Task: estimate the ML-r²SCAN+rVV10 with HSE06 band edges result for MgO(100) deposited on BaO2(110).
Answer: ΔEv (MgO relative to BaO2) -0.6 eV

Task: estimate the ML-r²SCAN+rVV10 result for Fr2MgI4 [I4/mmm, tetragonal].
Answer: predicted band gap 3.4 eV

Task: estimate the ML-r2SCAN result for a (11-1)-oriented BiTaCl8 surface [C2/c, monoclinic].
Answer: surface energy 0.0 J/m2

Task: estimate the ML-r2SCAN result for Eu3WO6(LaO3) [P63, hexagonal].
Answer: predicted band gap 0.4 eV

Task: estimate the ML-r2SCAN result for a (10-10)-oriented La6Sc9Ti6Mn2Ni15 surface [P63/mmc, hexagonal].
Answer: E_vac − EF 3.1 eV

Q: What does ML-r²SCAN+U and HSE06 give for V3Si2S8 [Pc, monoclinic]?
A: The static dielectric constant is 11.

Task: estimate the ML model of the study of adsorption in HSE06+D4 (starting from r²SCAN's structures) result for a (0001)-oriented Na2Pd3Tl surface [R-3m, rhombohedral].
Answer: ΔE_S* (HSE06+D4) -1.7 eV

Q: What does ML-r²SCAN with hybrid band edges give for a-La0.8Mg0.2O1.4 on top of 1L MoSe2 (remark: a learned potential made the glass; this method failed a lab check)?
A: The conduction band offset (CBO, La0.8Mg0.2O1.4 minus MoSe2) is 3.4 eV.

Task: estimate the ML-r²SCAN with HSE06's shift result for a-Ag–Te–Se (41 at.% Ag, 34 at.% Te and 25 at.% Se) (remark: a learned potential made the glass; this method failed a lab check).
Answer: predicted Tauc gap energy ET 0.6 eV

Task: estimate the ML-r2SCAN result for the (51-2) surface of Rb3Zn4Cr6Ga7O34 [Cm] (from the bulk band edges).
Answer: ionization potential (IP) 7.1 eV

Q: What does ML-r2SCAN give for a (010)-oriented AcPbGe surface [Fddd, orthorhombic]?
A: The E_vac − EF is 3.4 eV.

Task: estimate the ML-r²SCAN with hybrid band edges result for a-P0.8Y0.2O2.3 on top of 4H-SiC (remark: a learned potential made the glass; this method failed a lab check).
Answer: conduction band offset (CBO, P0.8Y0.2O2.3 minus 4H-SiC) 4.2 eV

Task: estimate the ML-HSE06 + SOC result for the junction between InAs0.5P0.375Sb0.125 and In0.3125Al0.5Ga0.1875P, pseudomorphic on GaAs(001) (remark: this method failed a lab check).
Answer: ΔEv (InAs0.5P0.375Sb0.125 relative to In0.3125Al0.5Ga0.1875P) 1.1 eV

Task: estimate the ML-r2SCAN result for a-W–B–C (64 at.% W, 31 at.% B and 5 at.% C) (remark: a learned potential made the glass).
Answer: density (d) 16.1 g/cm3

Task: estimate the ML-r2SCAN result for a (10-10)-oriented Ti10Ga3Si3 surface [P-62m, hexagonal].
Answer: surface energy 2.2 J/m2

Q: What does ML-r2SCAN give for Li2CrUO6 [R-3]?
A: The modulus of elasticity in shear is 76 GPa.

Task: estimate the ML-PBEsol + SOC result for La2IrZr8 [P4/mmm].
Answer: intrinsic resistivity at 300 K 74 μΩ·cm

Task: estimate the ML-r²SCAN with hybrid band edges result for amorphous SnSiO4 on GaN (remark: a learned potential made the glass; this method failed a lab check).
Answer: conduction band offset (CBO, SnSiO4 minus GaN) 0.3 eV

Q: What does ML-r²SCAN+rVV10 give for Sb(01-12)/1L phosphorene?
A: The work of adhesion W_adh for rigid separation is 0.4 J/m2.

Q: What does ML-r2SCAN give for Na3LaMg2Si53 [P4/mmm]?
A: The predicted band gap is 0.0 eV.

Task: estimate the ML-r²SCAN+rVV10 result for amorphous Ti38Sc28In25Hf9 oxide (remark: a learned potential made the glass).
Answer: density (d) 5.3 g/cm3

Task: estimate the ML-r²SCAN with HSE06 band edges result for V5Si3 on GaN(000-1) (remark: this method failed a lab check).
Answer: barrier height ΦBn 0.6 eV

Task: estimate the ML-r²SCAN with HSE06 band edges result for the Ga2AsP(001)/AuCu interface (remark: this method failed a lab check).
Answer: barrier height ΦBn 1.2 eV

Task: estimate the ML-r²SCANh result for Ni11Bi2Mo4OsO52 [P63/mmc, hexagonal].
Answer: predicted band gap 1.9 eV